SrMgSbF [P4/nmm], point defect Li$_{\mathrm{Mg}}$, in the growth that favours it most
functional: ML-r²SCAN with HSE06 band edges
remark: further charges may be stable
formation energy for E$_{F}$ in the middle of the band gap: -0.12 eV

HgIn4P4S [I-4], Zn on In's site
functional: an ML model of the study of a defect (r²SCAN, against HSE06's band edges)
remark: further charges may be stable
energy of formation of the defect with the Fermi energy at the gap centre, in the growth limit that favours it: 0.88 eV